Values estimated by a neural network for possibly hypothetical materials

Compound  Symmetry  Method  Result
Cu2 Fe1 S8 Ta2  C2/c, monoclinic  ML-r2SCAN+U shifted to the HSE06 gap  589 nm birefringence 0.69
In3 O8 Zn1  C2/m, monoclinic  ML-r2SCAN+U and PBEsol+U  birefringence δ 0.349
Ta4Nb3Hg2BiO21  C2/m  ML-r2SCAN shifted to the HSE06 gap  reciprocal dispersive power 21.1
Fe7 La24 Mg2 Sn6 Y4  C2/m, monoclinic  ML-r2SCAN  C66 23.1 GPa